Estimates, from a fitted model

# ML-estimated thermal conductivity κ [W/(cm K)]; ML-estimated volume per atom [Å³]
gallium tin telluride GaSnTe3 | 0.0074 31.8
vanadium thallium selenide V2Tl4Se11 | 0.00497 27.2
osmium palladium arsenide OsPdAs | 0.085 15.00
La1.92Sm0.08SiO4Se | 0.0258 16.11
strontium cobalt antimonide Sr3Co4Sb4 | 0.067 23.5
iron iodide FeI3 | 0.0111 35.6
SrNd2Te2O6 | 0.0147 16.88
sodium silver arsenide Na8AgAs3 | 0.0143 24.7
Cu0.75Li0.19Cs0.01InTe2 | 0.0178 30.0
Li2Ca2CrSb4 | 0.0172 24.9
strontium magnesium phosphide SrMg2P2 (P-3m1, no. 164) | 0.068 23.2
Rb4Se3 | 0.0069 37.7
Al0.8B0.2N | 0.126 9.71
cobalt bromide CoBr3 (P63/m, no. 176) | 0.0130 26.8
Pr2B5F21 (P41212, no. 92) | 0.0218 13.25
manganese iridium sulfide MnIr2S4 | 0.071 17.96
K7NiP3O9F6 | 0.0155 15.26
Cu3NbS3.5Se0.5 | 0.0284 20.4
BiCl0.8OF0.2 (P4/nmm, no. 129) | 0.0097 17.80
SbPO2Cl8 | 0.0101 26.4
scandium aluminum nitride Sc0.01Al0.99N | 0.73 10.47
RbLu(MoO4)2 | 0.0235 16.66
barium europium scandium oxide Ba4EuSc3O10 | 0.0204 16.00
lead tin sulfide Pb0.98Sn0.02S | 0.0188 26.1
Yb5Ga2Bi6 intermetallic | 0.0116 30.1
PdV2S4Se2 | 0.054 18.71
nickel rhodium oxide NiRh2O4 | 0.075 10.78
rubidium lithium sulfide RbLi3S2 | 0.0298 19.88
Ga5BrO7 | 0.057 12.57
ErInS3 | 0.0171 23.2
manganese copper iodide Mn2CuI6 | 0.0122 34.8
RbICl4 | 0.0052 32.2